{"formula": "YNiInAl3", "sg": "Cmcm", "xc": "ML-DFT-r2SCAN", "E_f [eV per atom]": -0.50}
{"formula": "(001)-oriented Co3Ni3Te5Se5 surface", "sg": "I-4m2", "xc": "ML-DFT-r2SCAN", "γ_surf [J m-2]": 0.29}
{"formula": "(20-1)-oriented WZn2 surface", "sg": "C2/m", "xc": "an ML model of the study of adsorption in HSE06 (starting from r²SCAN's structures)", "H adsorption energy (HSE06) [eV]": -0.53}
{"formula": "non-crystalline Hf27.3Nb5.2O67.5", "xc": "ML-r²SCAN+rVV10", "remark": "a learned potential made the glass", "Young modulus [GPa]": 140}
{"formula": "AuN2", "sg": "P2/m", "xc": "ML-r²SCAN0", "ion-clamped dielectric constant": 7.21}
{"formula": "Y4NbRh3", "sg": "Pmmm", "xc": "ML-DFT-r2SCAN", "E_f [eV per atom]": -0.56}
{"formula": "monolayer ZrNCl on V(110)", "xc": "ML-r²SCAN+rVV10 with HSE06 band edges", "remark": "this method failed a lab check", "electron injection barrier [eV]": -0.18}
{"formula": "Li2Sr4Sn7Ta2O24", "sg": "P-1", "xc": "ML-DFT-HSE06", "predicted electronic band gap [eV]": 4.43}